Task: estimate the ML-HSE06 hybrid DFT result for Ba8Nd16MgPt7O40 [P4/mbm].
Answer: optical permittivity ε_opt 4.68

Q: What does ML-r2SCAN meta-GGA give for Ag2PbGeS4 [Ama2]?
A: The optical permittivity ε_opt is 7.72.